Estimated by a model fitted to DFT

{"formula": "silicon", "case": "Sn on Si's site next to interstitial K", "xc": "estimated HSE06", "binding energy in the neutral charge state [eV]": 0.1}
{"formula": "C", "sg": "Fd-3m", "case": "+1 state of the W_C–V_C complex, diamond-cubic", "xc": "ML-predicted r2SCAN", "activation energy for migration [eV]": 8.24}
{"formula": "2H-WSe2", "case": "substitutional Nb impurity at the W site adjacent to vanadium at an interstitial site", "xc": "ML-predicted DFT-HSE06", "binding energy (positive if they attract) (Fermi level at mid-gap) [eV]": 0.89}
{"formula": "polar orthorhombic HfO2", "case": "extra Hf atom between lattice sites directly beside the O_i defect", "xc": "surrogate HSE06", "energy lowering upon pairing, Hf_i(-2) + O_i(-2) → Hf_i–O_i(-4) [eV]": 0.21}